ML-HSE06 gives Li replacing Ge in Mg₂SnGeP₄ in I-4 (remark: further charges may be stable) a transition level ε(0/1−) measured from the VBM of 0.75 eV.